Machine-learning estimates, not calculations

| formula | method | remark | ideal work of separation (W<sub>sep</sub>) [J m-2] |
|---|---|---|---|
| Fm-3m Ag(100) on Fm-3m Mg2Si(110) | ML-r²SCAN+rVV10 | this method failed a lab check: work of separation | 1.68 |
| C2/m HgCdO2(11-1) on I-42d CuAlSe2(110) | ML-r²SCAN+rVV10 | - | 1.21 |